# Predictions of a model fitted to DFT for known or invented materials (not calculations)

ML-DFT (r2SCAN) run on Rb₄PdP₂S₈ (space group P1̄, triclinic) finished: electron effective mass along the c axis = 4 m₀
ML-DFT (r2SCAN) run on BiTi₂TaO₈ (space group C2/m, monoclinic) finished: electron effective mass along the c axis = 1.6 m₀